Estimates, from a fitted model

Table. ML-estimated highest phonon frequency [cm⁻¹].
H8 In1 N4 Rb1, 3342
In1 Se3 Tb1, 220
B8 Ca3 Eu2 O17, 1437
Br3 Eu3 Mo1 O6, 723
Al3 Gd1 In4 O12, 756
K3 O3 Pr1, 454
Eu2MnNiO6, 633
K1 Ru2 Ti1, 358
Ca₀.₀₄Mn₂.₉₆CuP₀.₉₅, 397
Cs2 Mn1 N6 O6 Ti1, 1687
Al1 Fe2 O7 P1, 1138
Ga1 Li3 O3, 723
Rb2InAgCl6, 300
La3 O7 Re1 (space group Cmcm, #63), 753
Cr2 Se4 Sr1, 276
Bi1 Cl6 Cs2 Li1, 291
Cr1 Ga1 Te3, 278
Cu1 Hg1 I1 Se1, 218
Li₀.₉K₀.₁CNO, 2175
Co₂P₉H₆C₆Cl, 2712
As13 F3 O17, 840
AsPSe3, 443
As9 Na5 Si1 Zn9, 333
Cs1 I3 Zn1, 188
Sr0.53Ca0.47TiO3, 789
S1.9NiSe0.1, 460
Si₀.₇₉Ge₀.₂₁, 504
LiGaC4O4, 1995
Cu1 Ge1 H6 O6, 3194
Rh2(SeO4)3 (space group R-3), 911
Mg2 Se4 Zr1, 306
Cl4 Cs1 Gd1, 247